# Estimates from a network trained on simulations for known or invented materials (not simulated directly)

Within ML-hybrid DFT (HSE06), an oxygen monovacancy in MgMnV(BO3)2 (space group P2/m) (remark: further charges may be stable) is found to have a transition level above valence band (+1/0) of 1.25 eV.
Within ML-DD-RSH-CAM, an arsenic monovacancy in Ca3Al2As4 (space group C2) (remark: further charges may be stable) is found to have a transition level above valence band (+1/0) of 1.16 eV.
Te on Zr's site in ZrTeO5 (space group P21/c) was studied in ML-r2SCAN with HSE06 band edges (remark: further charges may be stable), where its transition level above valence band (+1/0) equals 2.06 eV.
Within ML-DD-RSH-CAM, a lanthanum substitutional on mercury in ordered Hg0.5Zn0.5S (space group Pmn21) (remark: further charges may be stable) is found to have a transition level above valence band (+1/0) of 1.89 eV.